# Machine-learning estimates for possibly hypothetical materials (not calculations)

Within ML-r2SCAN with HSE06 band edges, P on Si's site in CaHfSi3O9 [P-6c2] (in the growth that favours it most) (remark: further charges may be stable) is found to have an energy of defect formation with the Fermi level at the gap centre of 0.15 eV.

SnCl$_4$·5H$_2$O [C2/c, No. 15] was studied in ML-HSE06, where its predicted band gap E$_g$ equals 4.88 eV.

Within ML-r2SCAN and r2SCAN+rVV10, BaSrY$_2$S$_5$ [C2/m, No. 12] is found to have a static ε$_r$ of 14.3.

CdHgH$_{10}$C$_8$N$_6$F$_4$ [P2$_1$/m, No. 11] was studied in ML-r2SCAN+rVV10, where its predicted band gap E$_g$ equals 3.89 eV.